Estimates from a network trained on simulations for known or invented materials.

We ran ML-r2SCAN+rVV10 with HSE06 band edges on 1L Bi2Te3 in contact with As(0001) (remark: this method failed a lab check) and found that its φBn is -0.57 eV.
We ran ML-DFT-r2SCAN on Ti4C3Bi (space group P6_3/mmc) and found that its modulus of rigidity (G) is 104 GPa.